Rough figures, taken from calculations and perturbed at random

Crystal & Symmetry & Case & Theory & Remark & Result \\
\hline
HfO2 & Pca21 & Ti on Hf's site next to Zr on Hf's site & approximate hybrid DFT (HSE06) & - & binding energy E$_{b}$ ((Ti$_{\mathrm{Hf}}$–Zr$_{\mathrm{Hf}}$)$^{0}$ from Ti$_{\mathrm{Hf}}^{0}$ + Zr$_{\mathrm{Hf}}^{0}$, energy cost of separating the pair) 0.13 eV \\
monoclinic Ga$_{2}$O$_{3}$ & - & S substituting for O complexed with interstitial Ga & approximate hybrid DFT (HSE06) & S_O–Ga_i(+5) may not be converged & binding energy E$_{b}$ ((S$_{\mathrm{O}}$–Ga$_{\mathrm{i}}$)$^{5+}$ from S$_{\mathrm{O}}^{2+}$ + Ga$_{\mathrm{i}}^{3+}$, energy cost of separating the pair) -1.05 eV \\
cubic diamond (C) & - & As at a substitutional site complexed with H in an interstitial position & approximate hybrid DFT (HSE06) & - & binding energy E$_{b}$ ((As$_{\mathrm{C}}$–H$_{\mathrm{i}}$)$^{+}$ from As$_{\mathrm{C}}^{+}$ + H$_{\mathrm{i}}^{0}$, energy cost of separating the pair) -0.57 eV \\
hafnon (HfSiO$_{4}$) & - & Y substituting for Hf complexed with H in an interstitial position & approximate hybrid DFT (HSE06) & - & binding energy E$_{b}$ (neutral pair from neutral constituents, energy cost of separating the pair) 7.03 eV \\
monoclinic ZrO$_{2}$ & - & N substituting for O complexed with Y substituting for Zr & approximate hybrid DFT (HSE06) & - & binding energy E$_{b}$ ((N$_{\mathrm{O}}$–Y$_{\mathrm{Zr}}$)$^{3+}$ from N$_{\mathrm{O}}^{4+}$ + Y$_{\mathrm{Zr}}^{-}$, energy cost of separating the pair) 0.93 eV \\
4H-SiC & - & C-on-Si antisite complexed with S substituting for C & approximate hybrid DFT (HSE06) & C_Si–S_C can rearrange into a lower defect & binding energy E$_{b}$ (neutral pair from neutral constituents, energy cost of separating the pair) 2.37 eV \\
wurtzite GaN & P63mc & Al on Ga's site next to Si on Ga's site & approximate hybrid DFT (HSE06) & - & binding energy E$_{b}$ (neutral pair from neutral constituents, energy cost of separating the pair) 0.07 eV \\
bixbyite In$_{2}$O$_{3}$ & Ia$\bar{3}$ & Ge substituting for In complexed with F in an interstitial position & approximate hybrid DFT (HSE06) & Ge_In–F_i can rearrange into a lower defect; F_i can rearrange into a lower defect & binding energy E$_{b}$ ((Ge$_{\mathrm{In}}$–F$_{\mathrm{i}}$)$^{0}$ from Ge$_{\mathrm{In}}^{+}$ + F$_{\mathrm{i}}^{-}$, energy cost of separating the pair) 0.28 eV \\